# Learned estimates of DFT results for real and hypothetical materials (not simulated directly)

When Au2La3Ca (space group Pmc2_1) is calculated with ML-r2SCAN meta-GGA, the plasma frequency ωp is 2.1 eV.

We ran ML-r2SCAN meta-GGA on SrGeSeO6 (space group P-31c) and found that its static dielectric constant κ is 10.

We ran ML-r²SCAN with HSE06 band edges on the point defect Sc_Zr in BZO (space group I4/mcm) (growth conditions most conducive to defect formation) (remark: further charges may be stable) and found that its formation energy (EF = Eg/2) is -0.4 eV.

When TlCdHgNbZr4B8 (space group P3m1) is calculated with ML-r2SCAN meta-GGA, the K0 is 150 GPa.